Within ML-r²SCAN, Sc2GeO5 [No. 164] (at 300 K) is found to have an isotopically pure lattice thermal conductivity of 9 W m-1 K-1.